Estimates, from a fitted model

Columns: ML-estimated enthalpy of formation from the elements [eV/atom]; ML-estimated Debye temperature θ_D [K]; ML-estimated volume modulus [gigapascals]
F₇GaK₃Tl | -2.81 259 35.7
Fe₂O₇Te₂ | -1.38 344 69
Fe₂Sr | 0.17 245 60
Fe₂SiSr₂Te₇ | -0.74 175 31.2
MgTi6O13 | -3.27 667 182
Fe₂Si₃ | -0.34 704 177
AsGaSe₄ | -0.34 184 21.8
Ca5Bi3 | -0.94 203 38.9
Cu₁₂Sb₄Se₁₃ | -0.25 168 39.3
B₂Gd | -0.66 559 148
Mo₃O₈Pd₂ | -1.55 404 171
AsLi₃Se₄ | -0.81 207 27.1
Eu₂O₇Pd₂ | -1.88 400 187
K2SnBr4 | -1.49 144 12.5
CoH2 | 0.03 607 145
Ce₁₀Fe₃N₁₁S₃ | -1.74 351 122
Li3PSe4 | -0.89 209 27.4
Fe2CrO4F2 | -2.09 486 101
Fe₂RuSe₄ | -0.38 219 44.2
LuBr3 | -2.12 136 17.7
As₃MgMoO₁₆Tb₃ | -2.58 420 114
CFe₄O₄ | -1.31 451 144
Ba6Li14Fe4O33 | -1.88 388 68
Cs₂O₄Te | -1.65 172 23.3